Surrogate-model predictions

ML-estimated HSE06 run on GaN, Cl atom occupying a N lattice site paired with a K atom occupying a Ga lattice site (ClN–KGa) finished: complex binding energy (n-type limit, EF = Ec, energy cost of separating the pair) = 2.1 eV
ML-estimated HSE06 run on 3C-SiC, Al atom occupying a C lattice site paired with an In atom occupying a C lattice site (AlC–InC) finished: complex binding energy ((Al_C–In_C)^{•} formed from Al_C^{×} + In_C^{•}, energy cost of separating the pair) = 1.2 eV
surrogate HSE06 run on θ-Al2O3 (C2/m, No. 12), Al-site vacancy paired with the Ni interstitial (V_Al–Ni_i) finished: complex binding energy ((V_Al–Ni_i)^{×} formed from V_Al′′ + Ni_i^{••}, energy cost of separating the pair) = 4.58 eV
estimated HSE06 run on alpha-quartz GeO2 (P3121), Fe on Ge's site next to interstitial K finished: complex binding energy (n-type limit, EF = Ec, energy cost of separating the pair) = 0.07 eV
ML-estimated HSE06 run on HfO2 (Pca21, No. 29), Zr atom occupying a Hf lattice site paired with the Co interstitial (Zr_Hf–Co_i) finished: complex binding energy (Fermi level at the host's own trapped hole's level, energy cost of separating the pair) = 0.06 eV
ML-predicted HSE06 run on A-La2O3, Li atom occupying a La lattice site paired with a Re atom occupying a La lattice site (LiLa–ReLa) finished: complex binding energy ((Li_La–Re_La)^{•••} formed from Li_La′ + Re_La^{••••}, energy cost of separating the pair) = 0.92 eV
ML-estimated HSE06 run on β-Si3N4, Sn atom occupying a Si lattice site paired with a N-site vacancy (SnSi–VN) finished: complex binding energy ((Sn_Si–V_N)′′′ formed from Sn_Si′′ + V_N′, energy cost of separating the pair) = 1.64 eV
ML-HSE06 run on Ge, substitutional C dopant paired with the Be interstitial (C_Ge–Be_i) finished: complex binding energy ((C_Ge–Be_i)^{×} formed from C_Ge^{×} + Be_i^{×}, energy cost of separating the pair) = 0.95 eV
ML-HSE06 run on cubic diamond (C), H interstitial paired with the Na interstitial (H_i–Na_i) finished: complex binding energy (EF = Ev + Eg/2, energy cost of separating the pair) = 0.86 eV
surrogate HSE06 run on GaAs, antisite As on the Ga sublattice paired with the Ni interstitial (As_Ga–Ni_i) finished: complex binding energy ((As_Ga–Ni_i)^{×} formed from As_Ga^{×} + Ni_i^{×}, energy cost of separating the pair) = 0.51 eV
ML-HSE06 run on ZnO, pair made of a B substitutional on Zn and a F interstitial defect finished: complex binding energy ((B_Zn–F_i)^{•} formed from B_Zn^{•} + F_i^{×}, energy cost of separating the pair) = 0.74 eV
ML-estimated HSE06 run on HfZrO4 (Pc), Ge on Zr's site next to Zn on Hf's site, an ordered alloy finished: complex binding energy ((Ge_Zr–Zn_Hf)^{••} formed from Ge_Zr^{•} + Zn_Hf^{•}, energy cost of separating the pair) = 0.45 eV